These calculated values have been blurred a little, so none is exact

Within approximate HSE06, the Zr–Zr complex (ZrHf–ZrHf) in ferroelectric orthorhombic HfO₂ is found to have an E_b (Zr_Hf[1-] + Zr_Hf[0] ⇌ (Zr_Hf-Zr_Hf)[1-], > 0 is attractive) of 0.08 eV. The Sn–Pt complex (SnSi–PtSi) in diamond cubic Si (No. 227) was studied in approximate HSE06, where its E_b (Pt_Si[2+] + Sn_Si[0] ⇌ (Pt_Si-Sn_Si)[2+], > 0 is attractive) equals 0.09 eV. Within approximate HSE06, the N–Al complex (NO–AlSi) in hafnon (HfSiO₄) is found to have an E_b (neutral pair from neutral constituents, > 0 is attractive) of 1.64 eV. Sn on Zn's site next to a vacancy of O in wurtzite ZnO (P63mc) was studied in approximate HSE06, where its E_b (Sn_Zn[2+] + V_O[0] ⇌ (Sn_Zn-V_O)[2+], > 0 is attractive) equals 0.95 eV. The vacancy–C complex (VAl–CAl) in corundum (Al₂O₃) was studied in approximate HSE06 (remark: the host may rearrange around C_Al–v_Al(-7); C_Al–v_Al(-7) may not be converged; the host may rearrange around C_Al(-3); v_Al can rearrange into a lower defect), where its E_b (C_Al[3-] + V_Al[3-] + e⁻ ⇌ (C_Al-V_Al)[7-], > 0 is attractive) equals -1.21 eV. The vacancy–O complex (VAs–OAs) in cubic GaAs was studied in approximate HSE06 (remark: the host may rearrange around O_As–v_As(+2); O_As–v_As can rearrange into a lower defect; v_As can rearrange into a lower defect), where its E_b (O_As[1+] + V_As[1+] ⇌ (O_As-V_As)[2+], > 0 is attractive) equals 0.2 eV. Within approximate HSE06, the O–O complex (Oᵢ–Oᵢ) in zincblende Si₀.₅Ge₀.₅ (No. 216) (atomically ordered alloy) is found to have an E_b (Fermi level at the conduction band minimum, > 0 is attractive) of 0.59 eV. Within approximate HSE06, the F–C complex (FS–CS) in molybdenite (MoS₂) (No. 194) is found to have an E_b (neutral pair from neutral constituents, > 0 is attractive) of 0.44 eV. Within approximate HSE06, the O–O complex (OC–OC) in β-SiC is found to have an E_b (neutral pair from neutral constituents, > 0 is attractive) of 0.77 eV. Within approximate HSE06, P on Ge's site next to Sb on Ge's site in diamond-cubic Ge (Fd-3m) is found to have an E_b (P_Ge[1+] + Sb_Ge[1+] ⇌ (P_Ge-Sb_Ge)[2+], > 0 is attractive) of -0.76 eV. The P–O complex (PIn–OP) in ZB InP was studied in approximate HSE06, where its E_b (O_P[1+] + P_In[2+] ⇌ (O_P-P_In)[3+], > 0 is attractive) equals 0.53 eV. Within approximate HSE06, F on O's site next to Sn on In's site in InGaZnO4 (P2/m) (an ordered alloy) is found to have an E_b (neutral pair from neutral constituents, > 0 is attractive) of -0.5 eV. The vacancy–Mg complex (VIn–MgIn) in cubic In₂O₃ was studied in approximate HSE06, where its E_b (Mg_In[1-] + V_In[0] ⇌ (Mg_In-V_In)[1-], > 0 is attractive) equals 0.39 eV. The N–Be complex (NB–BeB) in h-BN was studied in approximate HSE06, where its E_b (Be_B[0] + N_B[1+] ⇌ (Be_B-N_B)[1+], > 0 is attractive) equals 2.31 eV. Within approximate HSE06, the S–Mg complex (SN–MgGa) in wurtzite GaN (No. 186) is found to have an E_b (Mg_Ga[1-] + S_N[1+] ⇌ (Mg_Ga-S_N)[0], > 0 is attractive) of 0.49 eV. Within approximate HSE06, the vacancy–Al complex (VGa–AlGa) in β-Ga₂O₃ (remark: Al_Ga–v_Ga can rearrange into a lower defect; v_Ga can rearrange into a lower defect) is found to have an E_b (Fermi level at the conduction band minimum, > 0 is attractive) of 0.2 eV.